Estimates, from a fitted model

# ML-estimated thermal conductivity λ [W/(cm K)]; ML-estimated mean atomic volume [Å³]
CaNa2Zr0.3Hf0.7Si2O7F2: 0.017 12.9
GeC (germanium carbide): 5.4 11.9
GaCs3I3Cl5O23: 0.009 17.4
Bi2Tl3S6Cl3: 0.0049 27
GaNaGe: 0.030 22
Mg0.4Mn0.6As0.968: 0.034 18.7
AlO3Sb: 0.09 13.9
Cs2LiWBr7: 0.0056 33
GaBa3Sb3: 0.009 38
Si0.915Sn0.085: 0.24 21
Zn5B3O9F: 0.034 11.2
PtIrS4: 0.42 17.6
W2CoNdO8: 0.024 12.4
MnLiF3: 0.026 11.2
Si3C0.4N3.31O0.22: 0.28 11.0
Te0.268S2Br0.402: 0.010 27